A fitted model's guesses for known or invented materials

Calculations on In2Mg5 (R-3m, rhombohedral) with ML-DFT (r2SCAN) yield a total DOS at the Fermi energy calculated with SOC of 0.341 per eV per atom.

With ML-DFT (r2SCAN), we obtain for CrP4U (Pbam, orthorhombic) a total DOS at the Fermi energy calculated with SOC of 0.340 per eV per atom.